crystal  symmetry  case  functional  result
PtTe2 monolayer contacted by ZrN(100)  -  -  ML-r2SCAN+rVV10  ideal work of separation (unrelaxed) 1.38 J/m^2
Na2OsO5(O2)  P21  (001) surface, from the bulk band edges  ML-HSE06  ionization potential 7.40 eV